Estimates, from a fitted model

Each compound, then its ML-estimated c-axis lattice constant [Å]
Tl4GeS3 [I4/mcm], 10.7
Pr2Co12As7 [P63/m], 3.97
Dy7Fe3ClO13 [R3c], 11.0
RhRbO2 [R-3m], 19.2
CaTb0.4Dy0.6F6 [P42/m], 9.2
Cd2Hf [P6_222], 5.3
Pd10ZnAs3 [P-3m1], 5.6
NaCsTe [P4/nmm], 8.5
NiGdPO [R-3m], 11.9
CoCe2Ge2 [P4/mbm], 5.7
Na5SnGa5 [P-6m2], 9.7
GdSrAsO [R-3m], 19.4
Mg2.99Cu0.01Sb2 [P-3m1], 7.1
ScCo9Ga4 [I4/mcm], 7.3
Sn6Mn6La [P6/mmm], 8.5